AsCrS3 [P21/m], at 300 K by ML-r2SCAN+rVV10 → κ_L (isotopically pure) 9.3 W/m-K